Every entry in this file is a machine-learned estimate of what the listed functional would return, not a calculated or measured result. Some random noise has been added.

The table lists the ML-predicted HSE06 overall cluster binding energy (all species neutral, positive when more stable than the fully separated parts) for a dopant-vacancy complex of composition NB2V in silicon as 3.4 eV.
The entry for Br_Si–Hᵢ in diamond cubic silicon (No. 227) records the ML-predicted HSE06 pair binding energy (neutral defects, > 0 is attractive) as about 2.16 eV.
At the ML-predicted HSE06 level, the binding energy of the complex for neutral defects (energy cost of separating the pair) for a germanium vacancy defect paired with the carbon interstitial in zinc-blende GeSi (F-43m, #216, atomically ordered alloy) is about 3.3 eV.
Going by ML-predicted HSE06, the Eb (isolated defects minus complex) for neutral pair from neutral constituents for the Si_Ge-Fe_i complex in diamond-cubic germanium (Fd-3m, #227) should be 0.3 eV.
In ML-predicted HSE06, the complex binding energy (energy cost of separating the pair) for neutral defects associated with the Bi-Ga pair (Bi_Ge–Ga_Si) in zinc blende Si0.5Ge0.5 (ordered arrangement of the alloy atoms) is 1.7 eV.
The ML-predicted HSE06 data give the total cluster binding energy for a vacancy decorated with two N and two Se on adjacent substitutional sites in α-Ge (remark: all defects neutral) as about 8.0 eV.
For As on Si's site next to Cr on Si's site in diamond cubic Si (Fd-3m), the binding energy (energy cost of separating the pair) for neutral pair from neutral constituents expected from ML-predicted HSE06 is about 1.6 eV.
ML-predicted HSE06 | a vacancy decorated with four N on adjacent substitutional sites in diamond cubic Si (Fd-3m) | overall cluster binding energy (all species neutral, positive when more stable than the fully separated parts) | 10.59 eV
Result for a Si–Ti defect pair (SiGe–TiGe) in diamond-cubic germanium, ML-predicted HSE06 level, E_bind (neutral pair from neutral constituents, positive = bound): 0.2 eV.
System: the vacancy-dopant cluster Mg3TeV in diamond cubic elemental silicon (Fd-3m); functional: ML-predicted HSE06; vacancy-dopant cluster binding energy (amount by which the neutral cluster lies below all its isolated neutral parts): 7.3 eV.
When a complex of one vacancy and three Sn on adjoining lattice sites in diamond-cubic Ge with one platinum atom in an interstitial position attached (remark: all defects neutral) is treated with ML-predicted HSE06, the interstitial trapping energy is 2.8 eV.
The value we adopt for the ML-predicted HSE06 total binding energy (energy released on assembling the neutral cluster from isolated neutral defects) of a vacant site bordered by two Sn and one In in substitutional positions in α-Ge is 2.1 eV.
Next is a defect pair of Au on the Si site and Cu at an interstitial site in zincblende GeSi (chemically ordered alloy), where ML-predicted HSE06 puts the E_bind (positive if bound) for neutral pair from neutral constituents at about 1.09 eV.
Within the ML-predicted HSE06 approximation, the E_bind (energy cost of separating the pair) for neutral defects for Ni on Ge's site next to interstitial Na in diamond-cubic Ge (Fd-3m) takes the value 1.03 eV.
Turning to Fe on Si's site next to P on Si's site in zinc-blende SiGe (F-43m, an ordered alloy), the ML-predicted HSE06 pair binding energy (positive if bound) for neutral defects amounts to about 1.5 eV.
ML-predicted HSE06 | a single boron interstitial attached to a vacant site bordered by four Al in substitutional positions in Si (remark: all defects neutral) | binding energy of the added interstitial | 3.7 eV
Result for a substitutional bismuth atom paired with a substitutional magnesium atom (Bi_Ge–Mg_Ge) in diamond-cubic germanium, ML-predicted HSE06 level, binding energy (neutral pair from neutral constituents, > 0 is attractive): 1.72 eV.
